compound; symmetry; system; method; tunnelling percent of conductivity
lithium chloride Li2Cl3; C2/m; evaluated at temperature T = 300 K; ML-r²SCAN+rVV10; 19.9
NiPtCl6; R-3; at 300 K; ML-r²SCAN+U; 2.5
titanium tin sulfide Ti3Sn5S12; C2/c; evaluated at temperature T = 300 K; ML-r²SCAN+rVV10; 31.8
KScSiO4; P-1; evaluated at temperature T = 300 K; ML-r2SCAN meta-GGA; 15.1
TlFe3(SO4)2(ONa)6; R-3m; at 300 K; ML-r²SCAN+U; 42.9
silver vanadium oxide AgVO4; Imma; evaluated at temperature T = 300 K; ML-r²SCAN+U; 9.1
CuHgBeAlTe4; Pc; evaluated at temperature T = 300 K; ML-r²SCAN+rVV10; 3.0
MgMo2O5; Cmcm; at 300 K; ML-r²SCAN+U; 7.6
KZn4Sb3O12; R3; evaluated at temperature T = 300 K; ML-r2SCAN meta-GGA; 5.8
HfAl4C4; R-3m; at 300 K; ML-r2SCAN meta-GGA; 1.0
manganese iron fluoride MnFeF6; R-3; evaluated at temperature T = 300 K; ML-r²SCAN+U; 7.2
BaPbSi2O6; P21; at 300 K; ML-r2SCAN meta-GGA; 18.5
Rb3Zr3V4N2F25; P42/nmc; at 300 K; ML-r²SCAN+U; 47.3
Ra8Sb4O17; Cm; evaluated at temperature T = 300 K; ML-r2SCAN meta-GGA; 35.6
BiCdO2F; P21/m; evaluated at temperature T = 300 K; ML-r²SCAN+rVV10; 11.8
Lu(SeO3)F; P21/c; evaluated at temperature T = 300 K; ML-r2SCAN meta-GGA; 10.4
Nb3O7F; Cm; evaluated at temperature T = 300 K; ML-r2SCAN meta-GGA; 8.5
Ba2Ca2Cu3CdO8; P4/mmm; evaluated at temperature T = 300 K; ML-r2SCAN meta-GGA; 11.3
AcAg(FO3)2; C2/c; evaluated at temperature T = 300 K; ML-r2SCAN meta-GGA; 10.5
C10H11NO2S; P-1; evaluated at temperature T = 300 K; ML-r2SCAN meta-GGA; 18.9
Sr(NH2)Cl; Pmma; evaluated at temperature T = 300 K; ML-r²SCAN+rVV10; 11.2
Co2Cu2GeAuO7; P21; at 300 K; ML-r²SCAN+U; 7.0
calcium telluride CaTe2; C2/c; evaluated at temperature T = 300 K; ML-r²SCAN+rVV10; 6.1
Ba5Mn10Sn5S12O18; R3; at 300 K; ML-r²SCAN+U; 21.5